# Approximate values from a learned model for possibly hypothetical materials

ML-DFT-r2SCAN run on Cr6Ge2TaTe3 (space group C2/m, no. 12) finished: Im ε_inter at ħω = 0.75 eV = 17.6
ML-DFT-r2SCAN run on TaVNb14 (space group Cmmm) finished: Im ε_inter at ħω = 0.75 eV = 37.7
ML-DFT-r2SCAN run on Y14Mg10Sc23Tl3Ag28 (space group R3m) finished: Im ε_inter at ħω = 0.75 eV = 54
ML-DFT-r2SCAN run on Pd3In3Zn2Sr2 (space group Ibam, no. 72) finished: Im ε_inter at ħω = 0.75 eV = 54
ML-r²SCAN+rVV10 run on Y6As2Te3Se (space group C2/m, no. 12) finished: Im ε_inter at ħω = 0.75 eV = 16.4
ML-DFT-r2SCAN run on LaPt2Ga4 (space group I4/mmm) finished: Im ε_inter at ħω = 0.75 eV = 33.5
ML-r²SCAN+rVV10 run on PdScMgS3 (space group Cmcm, no. 63) finished: Im ε_inter at ħω = 0.75 eV = 7.2
ML-DFT-r2SCAN run on MgAsAl2 (space group Cmcm, no. 63) finished: Im ε_inter at ħω = 0.75 eV = 14.8